Crystal; Space group; System; Theory; Remark; Acceptor level (0/-) above E_v [eV]
Ba2YInTe5; Cmc21; Ba on Y's site; ML-hybrid DFT (HSE06); further charges may be stable; 0.12
Zn2SnSiP4; I-4; Rh on Zn's site; ML-hybrid DFT (HSE06); further charges may be stable; 1.27
takedaite (Ca₃(BO₃)₂); -; Si(B); ML-hybrid DFT (HSE06); further charges may be stable; 3.81
BaBi₂B₄O₁₀; P2₁/c; Sb(Bi); ML-DD-RSH-CAM; further charges may be stable; 4.18
Ca₆ZrO₈; Fm3̄m; W(Zr); ML-r²SCAN with HSE06 band edges; further charges may be stable; 5.12
AgBO₂; Cc; Si(B); ML-r²SCAN with HSE06 band edges; further charges may be stable; 1.09
Ag₂Al₂SeTe₃; C2; Se(Al); ML-hybrid DFT (HSE06); further charges may be stable; 0.74
AlOF; R3̄m; aluminum-site vanadium; ML-hybrid DFT (HSE06); further charges may be stable; 5.81